Surrogate-model predictions

Crystal  Functional  Remark  Work of separation [J/m²]
orthorhombic CaAg (010) on trigonal CaZn2As2 (10-11)  ML-r2SCAN+rVV10  this method failed a lab check: work of separation  1
hexagonal Nb4AlC3 (0001) on cubic HfB12 (100)  ML-r2SCAN+rVV10  -  4.8
F-43m InAs(100) on I4/mcm TlInSe2(211)  ML-r2SCAN+rVV10  -  0.7
orthorhombic perovskite YScO3 (110) on α-Li2O (111)  ML-r2SCAN+rVV10  -  0.9
tetragonal CoGa3 (001) on CsCl-type ErMg (100)  ML-r2SCAN+rVV10  -  3.2
Ce(001) on YF3(010) (β-YF3 structure)  ML-r2SCAN+rVV10  this method failed a lab check: a work of adhesion's change between two substrates  0.8
interface between Re (0001) and TiAl-terminated Ti3AlC (111)  ML-r2SCAN+rVV10  this method has passed no lab check, and failed one on pairs that react  5.2
hexagonal Nb5N6 (10-10) on tetragonal Nb3Si (100)  ML-r2SCAN+rVV10  -  4.4
cubic FeRh (100) on L12 ThRh3 (100)  ML-r2SCAN+rVV10  -  6.8
tetragonal Pr2O2Te (103) on cubic RbF (100)  ML-r2SCAN+rVV10  -  0.5
tetragonal Hf3Te2 (001) on hexagonal ScB2 (0001)  ML-r2SCAN+rVV10  -  1.8
CaCu5-type ThIr5 (0001) on α-Al (100)  ML-r2SCAN+rVV10  -  5.5